1. SrCuScS3 (Cmcm), S vacancy: ML-HSE06 (remark: further charges may be stable) transition level above valence band (+1/0) 1.29 eV
2. baghdadite (Ca3ZrSi2O9), La incorporated on the Ca sublattice: ML-DD-RSH-CAM (remark: further charges may be stable) transition level above valence band (+1/0) 6.85 eV
3. CeSF (P4/nmm), Pr on Ce's site: ML-r2SCAN with HSE06 band edges (remark: further charges may be stable; 4f levels left out) transition level above valence band (+1/0) 1.06 eV
4. BaAl2O4 (Cc), Cl incorporated on the O sublattice: ML-HSE06 (remark: further charges may be stable) transition level above valence band (+1/0) 5.22 eV
5. TeSe3 (P-421m), Se vacancy: ML-DD-RSH-CAM (remark: further charges may be stable) transition level above valence band (+1/0) 0.39 eV
6. CaBeAlCN (P3m1), N vacancy: ML-HSE06 (remark: further charges may be stable) transition level above valence band (+1/0) 1.90 eV
7. ZnSnP14 (Pnma), O on P's site: ML-r2SCAN with HSE06 band edges (remark: further charges may be stable) transition level above valence band (+1/0) 1.22 eV
8. KP3O8 (Cmcm), P vacancy: ML-r2SCAN with HSE06 band edges (remark: further charges may be stable) transition level above valence band (+1/0) 1.75 eV
9. ordered W0.5Mo0.5TeSe (P-6m2), H in an interstitial position: ML-HSE06 (remark: further charges may be stable) transition level above valence band (+1/0) 1.03 eV
10. ordered AlAs0.5P0.5 (P-4m2), Si incorporated on the Al sublattice: ML-HSE06 (remark: further charges may be stable) transition level above valence band (+1/0) 1.88 eV
11. GaSe (P-6m2), F incorporated on the Se sublattice: ML-r2SCAN+rVV10 with HSE06 band edges (remark: further charges may be stable) transition level above valence band (+1/0) 0.73 eV
12. ordered Ga0.5Al0.5Sb (P-4m2), Si incorporated on the Ga sublattice: ML-HSE06 (remark: further charges may be stable) transition level above valence band (+1/0) 1.10 eV